Surrogate-model predictions

crystal	functional	remark	work of separation [J/m²]
tetragonal CuGaTe$_2$(110)/rhombohedral KDyS$_2$(10-14)	ML-r2SCAN+rVV10	-	0.4
orthorhombic Pt$_2$Ge$_3$(100)/orthorhombic Rh$_2$S$_3$(010)	ML-r2SCAN+rVV10	this method failed a lab check: work of separation	2.2
C15 HfMo$_2$(111)/hexagonal Mg(0001)	ML-r2SCAN+rVV10	-	3.4
Pm-3m TbMg(110) on I4/mmm Ba4Sb2O(101)	ML-r2SCAN+rVV10	this method failed a lab check: work of separation	0.9
P4/nmm ZrS(001) on P63/mmc Zr2N2S(0001)	ML-r2SCAN+rVV10	this method failed a lab check: work of separation	0.8
Pm-3m MgPd(100) on P-6m2 TaN(10-10)	ML-r2SCAN+rVV10	-	2.2
hexagonal Zr(0001)/orthorhombic Pt$_2$Ge$_3$(100)	ML-r2SCAN+rVV10	-	3.8
C15 YNi$_2$(100)/rhombohedral ScAlCO(01-12)	ML-r2SCAN+rVV10	this method failed a lab check: work of separation	1.9
Fd-3m YRh2(111) on Pm-3m ThTe(100)	ML-r2SCAN+rVV10	-	3.7
orthorhombic ZrSi(001)/orthorhombic MgGeN$_2$(010)	ML-r2SCAN+rVV10	this method failed a lab check: work of separation	2.1
hexagonal MoC(11-20)/α-B$_6$O(01-12)	ML-r2SCAN+rVV10	this method failed a lab check: work of separation	4.7
hexagonal Nb$_3$Te$_4$(10-10)/monoclinic SrSiO$_3$(11-1)	ML-r2SCAN+rVV10	this method failed a lab check: work of separation	0.8
Li(110) on AlF3(01−12) (rhombohedral trifluoride structure)	ML-r2SCAN+rVV10	this method failed a lab check: a work of adhesion's change between two substrates	1.2
CuAu(101) on a ZrO$_2$(100) (polar orthorhombic hafnia type) substrate	ML-r2SCAN+rVV10	this method failed a lab check: a work of adhesion's change between two substrates	0.9
orthorhombic ScGe(010)/orthorhombic CoB(210)	ML-r2SCAN+rVV10	-	3.1
hexagonal Ru(10-10)/fluorite-type NiSi$_2$(111)	ML-r2SCAN+rVV10	-	4.1
TaN(10-10) (P-62m)/orthorhombic BaBr$_2$(100)	ML-r2SCAN+rVV10	this method failed a lab check: work of separation	1
tetragonal CuAl$_2$(110)/bcc Mo(110)	ML-r2SCAN+rVV10	-	3.9
cubic MgAg(110)/TaN(10-10) (P-62m)	ML-r2SCAN+rVV10	-	2.7
CrB-type NiB(010)/hexagonal CrSb(0001)	ML-r2SCAN+rVV10	-	3.3
rock-salt NaI(110)/orthorhombic V$_2$MoO$_8$(010)	ML-r2SCAN+rVV10	-	0.4
tetragonal WB(001)/cubic LiZn(111)	ML-r2SCAN+rVV10	-	2.1
tetragonal Ta$_4$N$_5$(001)/tetragonal Ca$_4$Sb$_2$O(001)	ML-r2SCAN+rVV10	this method failed a lab check: work of separation	1.7
orthorhombic ScGe$_2$(010)/tetragonal Mn$_2$Au(001)	ML-r2SCAN+rVV10	-	2.9
bcc Nb(110)/spinel Co$_3$O$_4$(110)	ML-r2SCAN+rVV10	this method failed a lab check: work of separation	4.9
cubic LaSn$_3$(110)/hexagonal HfB$_2$(10-11)	ML-r2SCAN+rVV10	-	2
orthorhombic VB(010)/rhombohedral Ti$_8$C$_5$(01-12)	ML-r2SCAN+rVV10	-	6.1
Fm-3m LiBr(100) on R-3c PrAlO3(01-12)	ML-r2SCAN+rVV10	-	0.8
cubic ScSe(100)/cubic CuI(110)	ML-r2SCAN+rVV10	this method failed a lab check: work of separation	0.3
I4/mmm Pt2Si(112) on P213 PdGa(110)	ML-r2SCAN+rVV10	-	2.8
rhombohedral Bi$_4$Se$_3$(0001)/tetragonal Ba$_4$As$_2$O(001)	ML-r2SCAN+rVV10	this method failed a lab check: work of separation	0.6
rhombohedral Ti$_2$O$_3$(0001)/CsCl-type TmTl(100)	ML-r2SCAN+rVV10	-	2.9